Rough figures, taken from calculations and perturbed at random

approximate HSE06 hybrid DFT run on ferroelectric orthorhombic HfO2, pair made of La at the Hf position and Sc at the Hf position (remark: the host may rearrange around La_Hf–Sc_Hf(0)) finished: charge-state transition level (0/-2) referenced to the VBM = 1.37 eV